| Formula | Symmetry | Case | Theory | Remark | Result |
|---|---|---|---|---|---|
| hexagonal La3BeBS7 | P6_3, no. 173 | B_Be | ML-r²SCAN with HSE06 band edges | further charges may be stable | charge-state transition level (0/+) referenced to the VBM 2.51 eV |
| Ti4CuN2 | Cmcm | - | ML-r²SCAN | - | predicted energy gap 0.00 eV |
| rhombohedral LiBaB9O15 | R3c, no. 161 | - | ML-r²SCAN | - | E_f -2.69 eV per atom |
| CdSe/AlAs on GaAs0.0625Sb0.9375(001) | - | - | ML-HSE06 with spin–orbit coupling | this method failed a lab check | barrier height for electrons going from CdSe to AlAs 0.70 eV |
| tetragonal MgPd5Te | P4/mmm, no. 123 | (112) surface | ML-PBEsol | - | surface energy per unit area 1.27 J/m^2 |
| tetragonal B3Sn5F19 | I4cm, no. 108 | - | ML-r²SCAN | - | effective mass of electrons 2.06 m_0 |
| ScNiPSe6 | P-6m2 | - | ML-PBEsol | - | resistivity ρ at 300 K 84 μΩ cm |
| Sb(01-15) (R-3m) on top of Ag2SO4(011) (Fddd) | - | - | ML-r²SCAN+rVV10 with HSE06 band edges | this method failed a lab check | φ_Bn 1.57 eV |